Estimates, from a fitted model

# ML-estimated refractive index; ML-estimated bulk modulus K [GPa]; ML-estimated characteristic Debye temperature [kelvin]; ML-estimated energy gap [electron volts]
Rb2CuI4(H2O)2, 1.83 13.1 137 2.8
Cs3InN2, 2.41 21.9 129 1.3
LaPbO3, 2.48 115 308 1.7
Ca3In2O6, 1.92 121 406 3.8
FeSF6, 1.43 16.0 247 3.8
Mg2Si0.99Ti0.01O4, 1.66 139 774 7.6
TaAg3S4, 2.26 24.2 157 2.6
ordered Na1.5Li0.5O, 1.64 56 546 4.1
ScI3 (scandium iodide), 2.30 13.9 134 2.8
ZnNi2PH7O9, 1.68 71 515 4.2
Ba2Sm2Eu2Ge3O14, 1.90 109 358 3.3
Sm2ZrO5, 2.05 144 433 4.7
YbInBHO5, 1.84 124 438 3.8
N2H8MoO4, 1.67 18.8 329 4.0
ordered CaSe0.2S0.8, 2.18 60 403 4.2
CaK4W3O11Cl2, 1.69 30.7 236 4.5